Machine-learning estimates, not calculations

{"compound": "monoclinic ZrO₂", "space_group": "P2₁/c", "system": "Li(Zr)-Hᵢ associate", "method": "ML-predicted hybrid DFT (HSE06)", "remark": "shallow levels aren't counted", "transition level above valence band (-2/-4) [eV]": 4.86}
{"compound": "wurtzite AlN", "space_group": "P63mc", "system": "C on N's site next to La on Al's site", "method": "ML-predicted hybrid DFT (HSE06)", "remark": "shallow levels aren't counted", "transition level above valence band (+5/+4) [eV]": 0.12}
{"compound": "β-Si₃N₄", "system": "Mg(Si)-Sn(Si) associate", "method": "surrogate hybrid DFT (HSE06)", "remark": "shallow levels aren't counted", "transition level above valence band (-1/-2) [eV]": 1.56}
{"compound": "4H-SiC", "system": "Ga(C)-Ge(Si) associate", "method": "surrogate hybrid DFT (HSE06)", "remark": "shallow levels aren't counted", "transition level above valence band (0/-1) [eV]": 1.29}
{"compound": "cubic ZnS", "system": "Ag(Zn)-P(Zn) associate", "method": "ML-estimated hybrid DFT (HSE06)", "remark": "shallow levels aren't counted", "transition level above valence band (0/-2) [eV]": 2.73}
{"compound": "ZnSe", "system": "Clᵢ-Cuᵢ associate", "method": "ML-hybrid DFT (HSE06)", "remark": "shallow levels aren't counted", "transition level above valence band (+2/+1) [eV]": 0.23}
{"compound": "Si", "system": "Coᵢ-Feᵢ associate", "method": "estimated hybrid DFT (HSE06)", "remark": "shallow levels aren't counted", "transition level above valence band (+1/0) [eV]": 1.02}
{"compound": "InGaZnO₄", "space_group": "P2/m", "system": "Fe(In)-In(Ga) associate, atomically ordered alloy", "method": "ML-predicted hybrid DFT (HSE06)", "remark": "shallow levels aren't counted", "transition level above valence band (0/-1) [eV]": 2.58}
{"compound": "zinc-blende InP", "space_group": "F-43m", "system": "Hf on In's site next to O on P's site", "method": "ML-predicted hybrid DFT (HSE06)", "remark": "shallow levels aren't counted", "transition level above valence band (+1/0) [eV]": 0.97}
{"compound": "cubic BAs", "space_group": "F-43m", "system": "Cl(As)-Cuᵢ associate", "method": "estimated hybrid DFT (HSE06)", "remark": "shallow levels aren't counted", "transition level above valence band (+1/0) [eV]": 1.37}
{"compound": "antiferrodistortive SrTiO₃", "system": "Al(Sr)-As(Sr) associate", "method": "surrogate hybrid DFT (HSE06)", "remark": "shallow levels aren't counted", "transition level above valence band (0/-2) [eV]": 3.34}
{"compound": "zinc-blende GaSb", "space_group": "F-43m", "system": "Cd on Ga's site next to interstitial N", "method": "surrogate hybrid DFT (HSE06)", "remark": "shallow levels aren't counted", "transition level above valence band (0/-2) [eV]": 0.51}
{"compound": "ZnTe", "system": "I(Te)-V(Zn) associate", "method": "ML-hybrid DFT (HSE06)", "remark": "shallow levels aren't counted", "transition level above valence band (0/-1) [eV]": 0.19}
{"compound": "bixbyite In₂O₃", "space_group": "Ia-3", "system": "As(O)-Zr(In) associate", "method": "ML-estimated hybrid DFT (HSE06)", "remark": "shallow levels aren't counted", "transition level above valence band (+6/+4) [eV]": 0.97}
{"compound": "ZnO", "system": "V(Zn)-Cuᵢ associate", "method": "ML-estimated hybrid DFT (HSE06)", "remark": "shallow levels aren't counted", "transition level above valence band (0/-1) [eV]": 1.87}
{"compound": "GaN", "system": "Fᵢ-Liᵢ associate", "method": "ML-predicted hybrid DFT (HSE06)", "remark": "shallow levels aren't counted", "transition level above valence band (+2/0) [eV]": 0.28}
{"compound": "monoclinic HfO₂", "system": "I(O)-Sn(Hf) associate", "method": "ML-estimated hybrid DFT (HSE06)", "remark": "shallow levels aren't counted", "transition level above valence band (+3/+1) [eV]": 1.01}
{"compound": "rutile (TiO₂)", "system": "C(O)-Ga(Ti) associate", "method": "surrogate hybrid DFT (HSE06)", "remark": "shallow levels aren't counted", "transition level above valence band (+5/+3) [eV]": 2.09}
{"compound": "β-Ga₂O₃", "system": "Si(Ga)-Cᵢ associate", "method": "ML-estimated hybrid DFT (HSE06)", "remark": "shallow levels aren't counted", "transition level above valence band (+2/+1) [eV]": 2.88}
{"compound": "ordered Hf₀.₅Zr₀.₅O₂", "space_group": "Pc", "system": "La(Zr)-W(Zr) associate, atomically ordered alloy", "method": "estimated hybrid DFT (HSE06)", "remark": "shallow levels aren't counted", "transition level above valence band (0/-1) [eV]": 3.75}
{"compound": "theta-Al₂O₃", "system": "Ca(Al)-Ta(Al) associate", "method": "ML-estimated hybrid DFT (HSE06)", "remark": "shallow levels aren't counted", "transition level above valence band (0/-1) [eV]": 5.49}
{"compound": "rhombohedral perovskite LaAlO₃", "system": "Y(Al)-Niᵢ associate", "method": "ML-predicted hybrid DFT (HSE06)", "remark": "shallow levels aren't counted", "transition level above valence band (+3/+2) [eV]": 0.96}
{"compound": "MgO", "system": "Al(Mg)-P(Mg) associate", "method": "ML-predicted hybrid DFT (HSE06)", "remark": "shallow levels aren't counted", "transition level above valence band (+2/0) [eV]": 4.85}
{"compound": "hexagonal La2O3", "space_group": "P-3m1", "system": "Lu on La's site next to Si on O's site", "method": "estimated hybrid DFT (HSE06)", "remark": "shallow levels aren't counted", "transition level above valence band (0/-1) [eV]": 3.49}
{"compound": "molybdenite (MoS₂)", "space_group": "P6₃/mmc", "system": "Nb(Mo)-Beᵢ associate", "method": "ML-predicted hybrid DFT (HSE06)", "remark": "shallow levels aren't counted", "transition level above valence band (+1/0) [eV]": 1.37}
{"compound": "cubic boron nitride", "system": "Cl in an interstitial position complexed with Zn incorporated on the B sublattice", "method": "estimated hybrid DFT (HSE06)", "remark": "shallow levels aren't counted", "transition level above valence band (0/-1) [eV]": 4.47}
{"compound": "2H-WSe2", "space_group": "P63/mmc", "system": "F on Se's site next to Hf on W's site", "method": "surrogate hybrid DFT (HSE06)", "remark": "shallow levels aren't counted", "transition level above valence band (0/-1) [eV]": 0.21}
{"compound": "low quartz (SiO₂)", "system": "B(Si)-Oᵢ associate", "method": "surrogate hybrid DFT (HSE06)", "remark": "shallow levels aren't counted", "transition level above valence band (0/-1) [eV]": 3.25}
{"compound": "cubic diamond (C)", "system": "Be(C)-Liᵢ associate", "method": "estimated hybrid DFT (HSE06)", "remark": "shallow levels aren't counted", "transition level above valence band (0/-1) [eV]": 1.23}
{"compound": "HfSiO₄", "space_group": "I4₁/amd", "system": "La(Si)-Clᵢ associate", "method": "ML-hybrid DFT (HSE06)", "remark": "shallow levels aren't counted", "transition level above valence band (+3/+2) [eV]": 0.17}
{"compound": "CaF₂", "space_group": "Fm-3m", "system": "Ag(Ca)-V(Ca) associate", "method": "ML-predicted hybrid DFT (HSE06)", "remark": "shallow levels aren't counted", "transition level above valence band (-2/-3) [eV]": 3.23}
{"compound": "rutile SnO₂", "system": "C(O)-Si(Sn) associate", "method": "ML-estimated hybrid DFT (HSE06)", "remark": "shallow levels aren't counted", "transition level above valence band (+6/+4) [eV]": 1.07}